Formula & Symmetry & Theory & Compression modulus [GPa] \\
\hline
Pb5Sb3O12F & P63/m & ML-r2SCAN & 49.5 \\
Y2NiSnSe6 & P21/m & ML-r2SCAN+rVV10 & 49.1 \\